Estimated by a model fitted to DFT

According to surrogate r²SCAN+rVV10, the orthorhombic Ti2Se (100)/tetragonal ZrS (001) interface has a work of separation of 2 J/m².
At the surrogate r²SCAN+rVV10 level, the HfO2 (100) [Pca2_1]/cubic RbGeI3 (100) interface shows a work of separation of 0.5 J/m².
At the surrogate r²SCAN+rVV10 level, P-6m2 WC(11-20) on P63/mmc Hf(0001) shows a work of separation of 5 J/m².
According to surrogate r²SCAN+rVV10, Pm-3m LaZn(110) on Fd-3m YPt2(100) has a work of separation of 2.9 J/m².
At the surrogate r²SCAN+rVV10 level, the cubic MgPd (111)/cubic ZrB12 (100) interface shows a work of separation of 2.8 J/m².
At the surrogate r²SCAN+rVV10 level, the Si-ended FeSi-structured CoSi (111)–Fe (110) interface (remark: this method has passed no lab check, and failed one on pairs that react) shows a work of separation of 3.7 J/m².
According to surrogate r²SCAN+rVV10, the hexagonal Zn (0001)/orthorhombic Nb5B6 (010) interface has a work of separation of 3.4 J/m².
At the surrogate r²SCAN+rVV10 level, Pm-3m Ti3AlC(100) on P4/mbm Nb3B2(100) shows a work of separation of 4.5 J/m².
At the surrogate r²SCAN+rVV10 level, the cubic CoSb3 (110)/tetragonal InGaSb2 (100) [zincblende (110)] interface shows a work of separation of 1.3 J/m².
According to surrogate r²SCAN+rVV10, C2/m TaSb2(20-1) on Pm-3n W(110) has a work of separation of 3.1 J/m².
At the surrogate r²SCAN+rVV10 level, the tetragonal CoPt (101)/monoclinic InTaO4 (010) interface (remark: this method failed a lab check: work of separation) shows a work of separation of 1.4 J/m².
According to surrogate r²SCAN+rVV10, the MnP-structured NiSi (011)–Co (0001) interface (remark: this method has passed no lab check, and failed one on pairs that react) has a work of separation of 3.5 J/m².
At the surrogate r²SCAN+rVV10 level, the ruthenium diboride-structured RuB2 (210)–Ce (111) interface (remark: this method has passed no lab check, and failed one on pairs that react) shows a work of separation of 3.7 J/m².
According to surrogate r²SCAN+rVV10, the cubic Pd (110)/cubic La2Hf2O7 (110) interface (remark: this method failed a lab check: work of separation) has a work of separation of 1.1 J/m².
At the surrogate r²SCAN+rVV10 level, the orthorhombic ZrSi (010)/tetragonal Cu2CdGeTe4 (001) interface (remark: this method failed a lab check: work of separation) shows a work of separation of 1.3 J/m².
According to surrogate r²SCAN+rVV10, the cubic Pd (100)/cubic LiF (100) interface (remark: this method failed a lab check: work of separation) has a work of separation of 0.5 J/m².
At the surrogate r²SCAN+rVV10 level, Pd(111) on MoO3(100) (molybdite structure) (remark: this method failed a lab check: a work of adhesion's change between two substrates) shows a work of separation of 0.9 J/m².
According to surrogate r²SCAN+rVV10, the cubic Pt (110)/cubic Rh (111) interface has a work of separation of 4.1 J/m².
At the surrogate r²SCAN+rVV10 level, Im-3m K(111) on Pm-3n Nb3Sn(100) shows a work of separation of 1 J/m².
At the surrogate r²SCAN+rVV10 level, Pm-3m MgAg(100) on Immm V3B4(001) shows a work of separation of 2.6 J/m².
At the surrogate r²SCAN+rVV10 level, the hexagonal Hf5Ge3 (0001)/cubic Pd (110) interface shows a work of separation of 5.5 J/m².
At the surrogate r²SCAN+rVV10 level, Fm-3m Pt(111) on Fm-3m Rh2P(110) shows a work of separation of 3.4 J/m².
At the surrogate r²SCAN+rVV10 level, the tetragonal CaO2 (001)/orthorhombic K2Se3 (010) interface shows a work of separation of 0.5 J/m².
According to surrogate r²SCAN+rVV10, Cmcm YGe3(010) on Cmc21 Bi2GeO5(100) (remark: this method failed a lab check: work of separation) has a work of separation of 3.2 J/m².
According to surrogate r²SCAN+rVV10, Pm-3m TmTl(111) on I4/mmm WSi2(110) has a work of separation of 2.7 J/m².
At the surrogate r²SCAN+rVV10 level, the tetragonal Ba2ZrO4 (001)/cubic ZnGa2O4 (100) interface shows a work of separation of 1.6 J/m².
According to surrogate r²SCAN+rVV10, the cubic LaBi (100)/cubic GeTe (100) interface (remark: this method failed a lab check: work of separation) has a work of separation of 0.8 J/m².
According to surrogate r²SCAN+rVV10, the cubic LaB6 (111)/hexagonal BaAl2O4 (0001) interface (remark: this method failed a lab check: work of separation) has a work of separation of 1.2 J/m².
At the surrogate r²SCAN+rVV10 level, the orthorhombic Ba2ZnSb2 (110)/hexagonal YSF (0001) interface shows a work of separation of 0.8 J/m².
According to surrogate r²SCAN+rVV10, the cubic TbHg (100)/cubic ZrRh3 (100) interface has a work of separation of 4.1 J/m².
At the surrogate r²SCAN+rVV10 level, the hexagonal TiB2 (0001)/orthorhombic ZrSi (111) interface shows a work of separation of 4.2 J/m².
According to surrogate r²SCAN+rVV10, P63/mmc Tc(0001) on I41/a CaMoO4(112) (remark: this method failed a lab check: work of separation) has a work of separation of 1.3 J/m².